Rough figures, taken from calculations and perturbed at random.

For a bilayer with PtTe2 on top of HfS2 (remark: unreliable, as it has next to no gap; this method failed a lab check: barrier for holes), the band offset VBM(HfS2) − VBM(PtTe2) expected from approximate r2SCAN+rVV10 with HSE06 band edges is -2.4 eV.
Note on a bilayer with GaTe on top of HfSSe (remark: this method failed a lab check: barrier for holes): band offset VBM(HfSSe) − VBM(GaTe) with approximate r2SCAN+rVV10 with HSE06 band edges is -1.10 eV.
When a bilayer with GeH on top of MgPSe3 (remark: this method failed a lab check: barrier for holes) is treated with approximate r2SCAN+rVV10 with HSE06 band edges, the band offset VBM(MgPSe3) − VBM(GeH) is -1.51 eV.
The band offset VBM(WS2) − VBM(PtSTe) obtained with approximate r2SCAN+rVV10 with HSE06 band edges for a bilayer with PtSTe on top of WS2 (remark: this method failed a lab check: barrier for holes) is about -0.49 eV.
For a bilayer with ZrS2 on top of WSe2 (remark: this method failed a lab check: barrier for holes), we find the approximate r2SCAN+rVV10 with HSE06 band edges band offset VBM(WSe2) − VBM(ZrS2) to be about 1.66 eV.
Evaluating the band offset VBM(GaS) − VBM(BiClTe) for a bilayer with BiClTe on top of GaS (remark: this method failed a lab check: barrier for holes) with approximate r2SCAN+rVV10 with HSE06 band edges gives about -0.82 eV.
The approximate r2SCAN+rVV10 with HSE06 band edges functional places the band offset VBM(MgAl2S4) − VBM(phosphorene) for phosphorene on MgAl2S4 (remark: this method failed a lab check: barrier for holes) at about -0.3 eV.
[approximate r2SCAN+rVV10 with HSE06 band edges] The band offset VBM(SnS) − VBM(HfNBr) for a bilayer with HfNBr on top of SnS (remark: this method failed a lab check: barrier for holes) is 2.38 eV.
[approximate r2SCAN+rVV10 with HSE06 band edges] The band offset VBM(GaSe) − VBM(PtTeS) for a bilayer with PtTeS on top of GaSe (remark: this method failed a lab check: barrier for holes) is about 0.42 eV.
Applied to MgAl2S4 on ZrS3 (remark: this method failed a lab check: barrier for holes), approximate r2SCAN+rVV10 with HSE06 band edges gives the band offset VBM(ZrS3) − VBM(MgAl2S4) as about -0.28 eV.
Approximate r2SCAN+rVV10 with HSE06 band edges predicts the band offset VBM(InSe) − VBM(SrFI) for a bilayer with SrFI on top of InSe (remark: this method failed a lab check: barrier for holes) to be about 0.81 eV.
For a bilayer with BiOI on top of HfNCl (remark: this method failed a lab check: barrier for holes), the band offset VBM(HfNCl) − VBM(BiOI) at the approximate r2SCAN+rVV10 with HSE06 band edges level of theory is -0.15 eV.
For reference, the approximate r2SCAN+rVV10 with HSE06 band edges band offset VBM(HfSe2) − VBM(GeBi2Te4) for a bilayer with GeBi2Te4 on top of HfSe2 (remark: this method failed a lab check: barrier for holes) is about -0.2 eV.
Note on a bilayer with BiOCl on top of MoSeTe (remark: this method failed a lab check: barrier for holes): band offset VBM(MoSeTe) − VBM(BiOCl) with approximate r2SCAN+rVV10 with HSE06 band edges is about 3.27 eV.
Approximate r2SCAN+rVV10 with HSE06 band edges puts the band offset VBM(PtSeTe) − VBM(MoSSe) for a bilayer with MoSSe on top of PtSeTe (remark: this method failed a lab check: barrier for holes) at about 0.32 eV.
What does approximate r2SCAN+rVV10 with HSE06 band edges give for the band offset VBM(BiTeBr) − VBM(GaS) of a bilayer with GaS on top of BiTeBr (remark: this method failed a lab check: barrier for holes)? about 0.0 eV.
Estimated band offset VBM(WS2) − VBM(WTe2) for a bilayer with WTe2 on top of WS2 (remark: this method failed a lab check: barrier for holes) (approximate r2SCAN+rVV10 with HSE06 band edges): about -1.18 eV.
Within the approximate r2SCAN+rVV10 with HSE06 band edges approximation, the band offset VBM(In2Se3-tet) − VBM(SbI3) for a bilayer with SbI3 on top of In2Se3-tet (remark: this method failed a lab check: barrier for holes) takes the value about 1.6 eV.
